compound & space group & method & effective mass (holes) [m_0] \\
\hline
Tl₂NaCs₃H₆ & #164 & ML-r2SCAN+rVV10 & 0.61 \\